Interstitial Mg in MgB9N [R-3m] (in the growth that favours it most) was studied in ML-r²SCAN with HSE06 band edges (remark: further charges may be stable), where its ΔHf (EF = E_VBM + Eg/2) equals 2.75 eV.

Titanium-site niobium (Nb_Ti) in BaTi5O11 (barium pentatitanate) [P21/c, no. 14] (in the growth that favours it most) was studied in ML-r²SCAN with HSE06 band edges (remark: further charges may be stable), where its ΔHf (EF = E_VBM + Eg/2) equals -0.80 eV.

A nitrogen interstitial defect (N_i) in MgO (magnesium monoxide) [Fm-3m, no. 225] was studied in an ML model of the study of a defect (r²SCAN, against HSE06's band edges) (remark: further charges may be stable), where its formation energy of the defect with the Fermi level at mid-gap, under growth conditions that favour it equals 7.41 eV.

A sulfur vacancy (V_S) in Zn3TeS2 [Fdd2, no. 43] (in the growth that favours it most) was studied in ML-r²SCAN+rVV10 with HSE06 band edges (remark: further charges may be stable), where its ΔHf (EF = E_VBM + Eg/2) equals 1.93 eV.

Selenium-site germanium (Ge_Se) in AgCuMnSnSe4 [I-4, no. 82] (in the growth that favours it most) was studied in ML-r²SCAN+rVV10 with HSE06 band edges (remark: further charges may be stable), where its ΔHf (EF = E_VBM + Eg/2) equals 2.15 eV.

Aluminum-site vanadium in Ag2Al2Se3S [C2, no. 5] (in the growth that favours it most) was studied in ML-r²SCAN+rVV10 with HSE06 band edges (remark: further charges may be stable), where its ΔHf (EF = E_VBM + Eg/2) equals 0.70 eV.

Within an ML model of the study of a defect (r²SCAN, against HSE06's band edges, with one trapped carrier's self-interaction removed), Al on Ti's site in ZrTiO4 [P1] (remark: further charges may be stable) is found to have a formation energy of the defect with the Fermi level at mid-gap, under growth conditions that favour it of 0.45 eV.

Within ML-r²SCAN+rVV10 with HSE06 band edges, Sn on In's site in In2AsP [P-4m2] (in the growth that favours it most) (remark: further charges may be stable) is found to have a ΔHf (EF = E_VBM + Eg/2) of -0.19 eV.

Antisite sodium on the germanium sublattice (Na_Ge) in Na2Ge2S5 [P3221, no. 154] (in the growth that favours it most) was studied in ML-r²SCAN with HSE06 band edges (remark: further charges may be stable), where its ΔHf (EF = E_VBM + Eg/2) equals 2.10 eV.

Arsenic-site cadmium (Cd_As) in AlAs (aluminium arsenide) [P63mc, no. 186] was studied in an ML model of the study of a defect (r²SCAN, against HSE06's band edges) (remark: further charges may be stable), where its formation energy of the defect with the Fermi level at mid-gap, under growth conditions that favour it equals 2.93 eV.

Within an ML model of the study of a defect (r²SCAN+rVV10, against HSE06's band edges), a hydrogen interstitial defect (H_i) in zinc ruthenium chloride Zn2RuCl6 [C2/m, no. 12] (remark: further charges may be stable) is found to have a formation energy of the defect with the Fermi level at mid-gap, under growth conditions that favour it of 1.94 eV.

A silver interstitial defect (Ag_i) in alpha-dibismuth trimolybdenum dodecaoxide was studied in an ML model of the study of a defect (r²SCAN, against HSE06's band edges) (remark: further charges may be stable), where its formation energy of the defect with the Fermi level at mid-gap, under growth conditions that favour it equals 0.26 eV.

Pr on Cd's site in BeCdSi2P4 [I-4] (in the growth that favours it most) was studied in ML-r²SCAN with HSE06 band edges (remark: further charges may be stable), where its ΔHf (EF = E_VBM + Eg/2) equals 2.38 eV.

Interstitial Ni in Ca3AlN3 [P21/c] (in the growth that favours it most) was studied in ML-r²SCAN with HSE06 band edges (remark: further charges may be stable), where its ΔHf (EF = E_VBM + Eg/2) equals 2.53 eV.

Within ML-r²SCAN with HSE06 band edges, N on O's site in HfZrO4 [P-1] (in the growth that favours it most) (remark: further charges may be stable) is found to have a ΔHf (EF = E_VBM + Eg/2) of 1.55 eV.

Within ML-r²SCAN with HSE06 band edges, Cl on O's site in LiPrO2 [P21/c] (in the growth that favours it most) (remark: further charges may be stable) is found to have a ΔHf (EF = E_VBM + Eg/2) of 0.36 eV.

A zinc vacancy (V_Zn) in ZnInAsS [R3m, no. 160] (in the growth that favours it most) was studied in ML-r²SCAN with HSE06 band edges (remark: further charges may be stable), where its ΔHf (EF = E_VBM + Eg/2) equals 1.02 eV.

F on O's site in In3GaO6 [Ia-3] (in the growth that favours it most) was studied in ML-r²SCAN with HSE06 band edges (remark: further charges may be stable), where its ΔHf (EF = E_VBM + Eg/2) equals -1.43 eV.

Within ML-r²SCAN with HSE06 band edges, the oxygen self-interstitial (O_i) in silver lead oxide Ag8PbO6 [R-3, no. 148] (in the growth that favours it most) (remark: further charges may be stable) is found to have a ΔHf (EF = E_VBM + Eg/2) of 1.42 eV.

Gallium-site zinc (Zn_Ga) in CdGa4As4Se [R3m, no. 160] was studied in an ML model of the study of a defect (r²SCAN, against HSE06's band edges) (remark: further charges may be stable), where its formation energy of the defect with the Fermi level at mid-gap, under growth conditions that favour it equals 0.11 eV.

Within an ML model of the study of a defect (r²SCAN, against HSE06's band edges), bismuth-site nitrogen (N_Bi) in barium bismuth oxide Ba2Bi2O5 [P21/c, no. 14] (remark: further charges may be stable) is found to have a formation energy of the defect with the Fermi level at mid-gap, under growth conditions that favour it of 3.17 eV.

Arsenic-site oxygen (O_As) in GaAs (gallium monoarsenide) [P63mc, no. 186] (in the growth that favours it most) was studied in ML-r²SCAN with HSE06 band edges (remark: further charges may be stable), where its ΔHf (EF = E_VBM + Eg/2) equals 2.37 eV.

Vanadium-site iron (Fe_V) in MgV2O6 (magnesium metavanadate) [C2/m, no. 12] was studied in an ML model of the study of a defect (r²SCAN, against HSE06's band edges) (remark: further charges may be stable), where its formation energy of the defect with the Fermi level at mid-gap, under growth conditions that favour it equals 2.49 eV.

Within ML-r²SCAN with HSE06 band edges, oxygen-site bromine (Br_O) in TbPO4 (terbium(III) phosphate) [I41/amd, no. 141] (in the growth that favours it most) (remark: further charges may be stable) is found to have a ΔHf (EF = E_VBM + Eg/2) of 3.45 eV.

Indium-site magnesium (Mg_In) in zinc indium scandium oxide ZnInScO4 [Cmcm, no. 63] (in the growth that favours it most) was studied in ML-r²SCAN with HSE06 band edges (remark: further charges may be stable), where its ΔHf (EF = E_VBM + Eg/2) equals 0.61 eV.

Within ML-r²SCAN with HSE06 band edges, interstitial O in Ca2GeO4 [Pnma] (in the growth that favours it most) (remark: further charges may be stable) is found to have a ΔHf (EF = E_VBM + Eg/2) of 2.23 eV.

Within ML-r²SCAN with HSE06 band edges, antisite fluorine on the titanium sublattice (F_Ti) in titanium tin fluoride TiSn3F12 [P-1, no. 2] (in the growth that favours it most) (remark: further charges may be stable) is found to have a ΔHf (EF = E_VBM + Eg/2) of 3.44 eV.

As vacancy in BaAl2As2 [P21/c] (in the growth that favours it most) was studied in ML-r²SCAN+rVV10 with HSE06 band edges (remark: further charges may be stable), where its ΔHf (EF = E_VBM + Eg/2) equals 1.77 eV.

Tin-site antimony (Sb_Sn) in SnGe7Te8 [R3m, no. 160] was studied in an ML model of the study of a defect (r²SCAN+rVV10, against HSE06's band edges) (remark: further charges may be stable), where its formation energy of the defect with the Fermi level at mid-gap, under growth conditions that favour it equals 0.52 eV.

A hydrogen interstitial defect (H_i) in MgHgSi2As4 [I-4, no. 82] (in the growth that favours it most) was studied in ML-r²SCAN+rVV10 with HSE06 band edges (remark: further charges may be stable), where its ΔHf (EF = E_VBM + Eg/2) equals 1.50 eV.

Within an ML model of the study of a defect (r²SCAN+rVV10, against HSE06's band edges, with one trapped carrier's self-interaction removed), germanium-site silicon (Si_Ge) in SrAg2GeSe2S2 [C2, no. 5] (remark: further charges may be stable) is found to have a formation energy of the defect with the Fermi level at mid-gap, under growth conditions that favour it of 0.03 eV.

Oxygen-site nitrogen (N_O) in GeSiO4 [P3121, no. 152] (in the growth that favours it most) was studied in ML-r²SCAN with HSE06 band edges (remark: further charges may be stable), where its ΔHf (EF = E_VBM + Eg/2) equals 3.19 eV.